Estimates, from a fitted model

# ML-estimated static permittivity; ML-estimated total thermal conductivity [W/(m K)]; ML-estimated Debye temperature [K]
CaTi₀.₃₇Sn₀.₆₃O₃: 34.8, 2.83, 574
La₂Ti₂Si₀.₆Ge₀.₄O₉: 30.7, 1.72, 465
LuH₅Mn₂O₈: 12.2, 1.89, 468
DyLaO₃: 27.6, 2.30, 402
Zn₀.₀₂Cd₀.₉₈As₂: 17.1, 1.96, 214
Cu₅Ge₄K₂O₁₄: 7.6, 3.78, 358